Machine-learning estimates, not calculations

crystal & system & functional & binding energy (Fermi level at the conduction band's bottom) [eV] \\
\hline
zinc-blende GaAs & Re-on-Ga substitution directly beside the N_i defect & ML-predicted HSE06 & 0.68 \\